Ca8Al7GaSn7GeH8 [P3m1], at 300 K; ML-DFT-r2SCAN; lattice thermal conductivity κ$_L$ 3.21 W/(m K)
trigonal K$_2$TiF$_6$ [No. 150], T = 300 K; ML-DFT-r2SCAN; lattice thermal conductivity κ$_L$ 0.76 W/(m K)
triclinic MgTaFeNiO$_6$ [No. 2], T = 300 K; ML-r2SCAN+U; lattice thermal conductivity κ$_L$ 6.5 W/(m K)
tetragonal TiP$_{10}$Au$_2$Se$_2$ [No. 114], T = 300 K; ML-DFT-r2SCAN; lattice thermal conductivity κ$_L$ 0.86 W/(m K)
KLuBeF6 [C2/c], at 300 K; ML-DFT-r2SCAN; lattice thermal conductivity κ$_L$ 1.27 W/(m K)
rhombohedral Ba$_6$AlBiP$_6$Se$_{21}$ [No. 160], T = 300 K; ML-r2SCAN+rVV10; lattice thermal conductivity κ$_L$ 0.46 W/(m K)
La3AsO3 [C2/m], at 300 K; ML-DFT-r2SCAN; lattice thermal conductivity κ$_L$ 2.55 W/(m K)
orthorhombic BaGe$_2$O$_2$N$_2$ [No. 31], T = 300 K; ML-DFT-r2SCAN; lattice thermal conductivity κ$_L$ 3.40 W/(m K)
orthorhombic Sc$_2$TiO$_5$ [No. 36], T = 300 K; ML-DFT-r2SCAN; lattice thermal conductivity κ$_L$ 8.7 W/(m K)
Sn8Ge12Se5S15 [Pca21], at 300 K; ML-r2SCAN+rVV10; lattice thermal conductivity κ$_L$ 1.12 W/(m K)
hexagonal Ba$_7$H$_{12}$F$_2$ [No. 174], T = 300 K; ML-DFT-r2SCAN; lattice thermal conductivity κ$_L$ 3.28 W/(m K)
RbIn(IO3)4 [C2], at 300 K; ML-DFT-r2SCAN; lattice thermal conductivity κ$_L$ 0.99 W/(m K)
orthorhombic BaGeN$_2$ [No. 63], T = 300 K; ML-DFT-r2SCAN; lattice thermal conductivity κ$_L$ 4.3 W/(m K)
monoclinic GeTi$_2$O$_6$ [No. 8], T = 300 K; ML-DFT-r2SCAN; lattice thermal conductivity κ$_L$ 5.7 W/(m K)
La2ZnHfO6 [P21/c], at 300 K; ML-DFT-r2SCAN; lattice thermal conductivity κ$_L$ 3.10 W/(m K)
Pa2O3 [C2/c], at 300 K; ML-DFT-r2SCAN; lattice thermal conductivity κ$_L$ 8.3 W/(m K)
cubic Ca$_{12}$Hg$_{17}$O$_{29}$ [No. 216], T = 300 K; ML-DFT-r2SCAN; lattice thermal conductivity κ$_L$ 1.84 W/(m K)
rhombohedral Pt$_4$Sc$_3$InO$_{14}$ [No. 166], T = 300 K; ML-DFT-r2SCAN; lattice thermal conductivity κ$_L$ 9.8 W/(m K)
cadmium sulphate (CdSO4) [Cmcm], at 300 K; ML-DFT-r2SCAN; lattice thermal conductivity κ$_L$ 1.90 W/(m K)
triclinic RaZnBi$_2$O$_5$ [No. 2], T = 300 K; ML-DFT-r2SCAN; lattice thermal conductivity κ$_L$ 1.31 W/(m K)
Ba3Ni2O5 [Immm], at 300 K; ML-r2SCAN+U; lattice thermal conductivity κ$_L$ 4.1 W/(m K)
rhombohedral GaH$_3$ [No. 167], T = 300 K; ML-DFT-r2SCAN; lattice thermal conductivity κ$_L$ 17.3 W/(m K)
CsAcS2 [P63/mmc], at 300 K; ML-r2SCAN+rVV10; lattice thermal conductivity κ$_L$ 2.94 W/(m K)
orthorhombic Li$_3$FeP$_2$ [No. 72], T = 300 K; ML-DFT-r2SCAN; lattice thermal conductivity κ$_L$ 4.5 W/(m K)
orthorhombic Sr$_3$AcMnCrO$_8$ [No. 38], T = 300 K; ML-r2SCAN+U; lattice thermal conductivity κ$_L$ 5.9 W/(m K)
Rb2Zn2ThSeS4 [C2/m], at 300 K; ML-DFT-r2SCAN; lattice thermal conductivity κ$_L$ 1.29 W/(m K)
V(SbO4)F [C2/c], at 300 K; ML-r2SCAN+U; lattice thermal conductivity κ$_L$ 8.8 W/(m K)
KLiBeS2 [I-4m2], at 300 K; ML-r2SCAN+rVV10; lattice thermal conductivity κ$_L$ 4.8 W/(m K)
tetragonal CaAs$_2$O$_4$ [No. 88], T = 300 K; ML-DFT-r2SCAN; lattice thermal conductivity κ$_L$ 3.7 W/(m K)
orthorhombic Na$_3$GaP$_2$ [No. 72], T = 300 K; ML-DFT-r2SCAN; lattice thermal conductivity κ$_L$ 1.30 W/(m K)
monoclinic Li$_2$MnCoP$_2$O$_9$ [No. 5], T = 300 K; ML-r2SCAN+U; lattice thermal conductivity κ$_L$ 2.48 W/(m K)
rhombohedral Ag$_2$ZrTeO$_6$ [No. 148], T = 300 K; ML-DFT-r2SCAN; lattice thermal conductivity κ$_L$ 4.2 W/(m K)